Estimates, from a fitted model

# ML-estimated energy gap [electron volts]
aluminum silver telluride AlAg3Te3, 1.37
CdSb4Al4Se, 1.63
P0.3Ta1.7Tl4Se11, 1.22
praseodymium magnesium silver selenide PrMgAgSe3 (C2/c), 1.95
La4Br3ClO4, 5.40
C0.92N0.08, 2.10
BeS0.15Se0.85, 3.87
sodium zinc sulfide Na2ZnS2, 3.56
CaGeN2, 3.71
As0.1P0.9, 0.39
K2TeSe3, 1.79
ZrS1.61Te0.39, 1.02
Cu1.97Zn0.49Mn0.49Ge0.09Si0.93Se4, 1.95
K6Sn2S6.98O0.02, 2.87
Ca2NI, 2.86
Sc5C2Br9, 1.56